Surrogate-model predictions

monoclinic ZrO2, complex of Si replacing an O atom and Y at a Zr site
functional: ML-predicted HSE06
remark: shallow levels aren't counted
ε(+1/0) − E_V: 3.15 eV

4H-SiC, Sn at a Si site beside a Pt_C substitution
functional: ML-predicted HSE06
remark: shallow levels aren't counted
transition level above valence band (+2/+1): 0.8 eV

θ-Al2O3, lutetium replacing an aluminum atom next to a hydrogen interstitial
functional: estimated HSE06
binding energy of the +1 complex: 0.2 eV

Hf0.5Zr0.5O2 in hafnia's polar orthorhombic form, with Hf and Zr in alternate (001) planes, N on O's site next to interstitial O
functional: surrogate HSE06
fixed-charge binding energy (q = +3): 2.44 eV

zinc-blende GaAs, Sn_Ga substitutional defect in the first coordination shell of Re substituting for Ga
functional: ML-estimated HSE06
remark: shallow levels aren't counted
location of ε(+1/0) above the valence band edge: 1.02 eV

polar orthorhombic HfO2 (Pca21), La_Hf-W_Hf complex
functional: estimated HSE06
remark: shallow levels aren't counted
ε(0/-1) above the valence band maximum: 3.69 eV

wurtzite GaN, C_Ga-Mn_i complex
functional: ML-estimated HSE06
remark: shallow levels aren't counted
thermodynamic +1/0 level above the valence band: 2.9 eV

α-quartz SiO2, Ag on Si's site next to Ge on Si's site
functional: estimated HSE06
binding energy at E_F = mid-gap: 0.14 eV

β-Ga2O3, P on the Ga site next to a Cr interstitial
functional: estimated HSE06
remark: shallow levels aren't counted
thermodynamic +2/+1 level above the valence band: 3.19 eV

zinc-blende GaP, Se_P substitutional defect as a nearest neighbour of a vacant Ga site
functional: ML-HSE06
charge-conserving binding energy for Se_P(+1) + v_Ga(-2) → Se_P–v_Ga(-1): 1.42 eV

diamond cubic Si (Fd-3m), interstitial Mn next to interstitial Mn
functional: ML-estimated HSE06
remark: shallow levels aren't counted
transition level above valence band (+2/+1): 0.69 eV

bulk 2H-WS2, Cu on interstitial sites in charge state 0
functional: estimated HSE06
hopping barrier for long-range diffusion: 0.55 eV

zinc-blende InP, complex of F substituting for P and a vacant P site
functional: ML-HSE06
remark: shallow levels aren't counted
E(0/-1) − E_VBM: 1.23 eV

Ge, P on Ge moving with a neighbouring V_Ge, q = +2, diamond-cubic
functional: estimated r2SCAN
energy barrier for diffusion (excluding formation): 1.58 eV

quartz-type GeO2, Mo atom occupying a Ge site beside a Li atom occupying a Ge site
functional: ML-HSE06
remark: shallow levels aren't counted
-2/-3 level, VBM-referenced: 4.99 eV

β-Si3N4 (P63/m), Sc on the Si sublattice paired with K at a site normally held by Si at nearest-neighbour distance
functional: ML-predicted HSE06
remark: shallow levels aren't counted
ε(0/-1) above the valence band maximum: 1.39 eV